Q: What does ML-DFT (r2SCAN) give for Ba2SrTi2O7 (P21)?
A: The enthalpy of formation is -3.4 eV/atom.

Q: What does ML-DFT (r2SCAN) give for V4Ni3Fe (P4/mmm)?
A: The enthalpy of formation is -0.1 eV/atom.

Task: estimate the ML-r2SCAN+rVV10 result for Sr2FePd3Cl (P4/m).
Answer: enthalpy of formation -0.8 eV/atom

Task: estimate the ML-r2SCAN+rVV10 result for Ca4Ag3Br8 (C2/m, No. 12).
Answer: enthalpy of formation -1.6 eV/atom

Q: What does ML-r2SCAN+rVV10 give for O10H8CdCl4B2 (P21/c, No. 14)?
A: The enthalpy of formation is -1.3 eV/atom.

Q: What does ML-DFT (r2SCAN) give for TiPdPt2RhW (P4/mmm, No. 123)?
A: The enthalpy of formation is -0.6 eV/atom.

Q: What does ML-DFT (r2SCAN) give for Rh3PtGe4 (Pm)?
A: The enthalpy of formation is -0.6 eV/atom.

Q: What does ML-r2SCAN+U give for Zr2(PO4)3 (Pbcn, No. 60)?
A: The enthalpy of formation is -2.9 eV/atom.

Task: estimate the ML-r2SCAN+rVV10 result for V2Te3 (Cm, No. 8).
Answer: enthalpy of formation -0.5 eV/atom

Q: What does ML-DFT (r2SCAN) give for La3Mg4ScNi4Sn4 (F-43m)?
A: The enthalpy of formation is -0.5 eV/atom.

Q: What does ML-DFT (r2SCAN) give for SrBi7Ti6O24 (P1, No. 1)?
A: The enthalpy of formation is -2.4 eV/atom.

Q: What does ML-r2SCAN+rVV10 give for Tl2SbOF5 (I4mm)?
A: The enthalpy of formation is -2.2 eV/atom.